Machine-learning estimates for possibly hypothetical materials (not first-principles results).

[ML-r²SCAN] P2O5 (phosphorus pentoxide) in P4_12_12, evaluated at temperature T = 300 K: lattice thermal diffusivity = 2.9 mm²/s